Estimated by a model fitted to DFT

Task: estimate the ML-estimated HSE06 result for Sn on Al's site next to interstitial C in α-Al2O3.
Answer: binding energy evaluated at the conduction band's bottom 0.41 eV

Q: What does estimated HSE06 give for Be on Ga's site next to Y on Ga's site in wurtzite GaN (remark: shallow levels aren't counted)?
A: The thermodynamic charge transition level (0/-1) from the valence band is 0.57 eV.

Task: estimate the ML-estimated HSE06 result for a complex of the Sc_Ge substitutional defect and a single Ga atom replacing O at nearest-neighbour separation in quartz-type GeO2.
Answer: binding energy (positive if they attract) (Fermi level at mid-gap) 2.2 eV

Q: What does ML-predicted HSE06 give for N on O's site next to interstitial O in α-quartz SiO2 (remark: shallow levels aren't counted)?
A: The 0/-1 level below the conduction band minimum is 4 eV.

Q: What does surrogate HSE06 give for B at a site normally held by Si adjacent to one Lu atom in place of a host C atom in 3C-SiC (remark: shallow levels aren't counted)?
A: The transition level for 0/-1 relative to the VBM is 1.98 eV.

Task: estimate the ML-estimated HSE06 result for one F atom in an interstitial position adjacent to one Co atom in an interstitial position in diamond cubic Si (space group Fd-3m).
Answer: charge-neutral pair binding energy 1.57 eV

Q: What does estimated HSE06 give for a complex of Be on the Ti sublattice and Ga occupying one Ti site at nearest-neighbour separation in rutile TiO2 (space group P42/mnm) (remark: shallow levels aren't counted)?
A: The E(+1/0) − E_VBM is 0.44 eV.

Task: estimate the ML-estimated HSE06 result for a nearest-neighbor pair of In replacing an Al atom and Fe substituting for Al in zinc-blende AlAs (space group F-43m).
Answer: binding energy for Fe_Al(+1) + In_Al(0) → Fe_Al–In_Al(+1) 0.04 eV